ML-DFT-r2SCAN predicts that melt-quenched amorphous Si-Al-Sr-O (cation ratio Si:Al:Sr = 62:32:6) (remark: a learned potential made the glass) has a predicted gap with tail states of 4.60 eV. ML-r2SCAN+D3 predicts that melt-quenched amorphous gallium-germanium-arsenic-sulfur (10 at.% Ga, 20 at.% Ge, 21 at.% As and 49 at.% S) (remark: a learned potential made the glass) has a predicted gap without tail states of 1.79 eV. ML-DFT-HSE06 gives melt-quenched amorphous germanium-arsenic-antimony-selenium (11 at.% Ge, 5 at.% As, 7 at.% Sb and 77 at.% Se) (remark: a learned potential made the glass) a predicted gap without tail states of 2.12 eV. ML-DFT-r2SCAN gives melt-quenched amorphous La-Al-Si-O (cation ratio La:Al:Si = 65:24:11) (remark: a learned potential made the glass) a predicted gap with tail states of 4.11 eV. ML-r2SCAN+D3 gives melt-quenched amorphous magnesium-arsenic-tellurium (11 at.% Mg, 36 at.% As and 53 at.% Te) (remark: a learned potential made the glass) a predicted gap without tail states of 1.15 eV. ML-DFT-HSE06 predicts that melt-quenched amorphous La-Si-Al-O (cation ratio La:Si:Al = 69:19:12) (remark: a learned potential made the glass) has a predicted gap with tail states of 5.22 eV. ML-DFT-HSE06 gives amorphous As28Se72 (remark: a learned potential made the glass) a predicted gap without tail states of 2.16 eV. ML-DFT-r2SCAN predicts that melt-quenched amorphous Ta-La-Sc-O (cation ratio Ta:La:Sc = 48:36:16) (remark: a learned potential made the glass) has a predicted gap with tail states of 3.98 eV. ML-r2SCAN+D3 gives melt-quenched amorphous gallium-arsenic-sulfur (18 at.% Ga, 28 at.% As and 54 at.% S) (remark: a learned potential made the glass) a predicted gap without tail states of 1.80 eV. ML-DFT-HSE06 predicts that amorphous Si67Al33 oxide (remark: a learned potential made the glass) has a predicted gap with tail states of 5.92 eV. ML-DFT-r2SCAN predicts that melt-quenched amorphous Sr-doped SiO₂ (16 cation % Sr) (remark: a learned potential made the glass) has a predicted gap with tail states of 4.38 eV. ML-DFT-r2SCAN predicts that melt-quenched amorphous Al-Si-Y-O (cation ratio Al:Si:Y = 49:27:24) (remark: a learned potential made the glass) has a predicted gap with tail states of 4.47 eV.